These calculated values have been blurred a little, so none is exact

## C (Fd-3m), migration of interstitial Mn, diamond-cubic, charge +1
approximate r2SCAN results
long-range migration barrier (in all three dimensions): 2.16 eV

## ZnS (F-43m), B_int carrying total charge +3, zinc-blende
approximate r2SCAN results
activation energy for migration (in all three dimensions): 0.83 eV

## AlN (P63mc), Ga_i, q = +1, wurtzite
approximate r2SCAN results
rate-limiting migration barrier (within the (0 0 1) plane): 0.51 eV

## monoclinic HfO2, interstitial Zr with charge +4
approximate r2SCAN results
long-range migration barrier (along [1 0 0]): 1.95 eV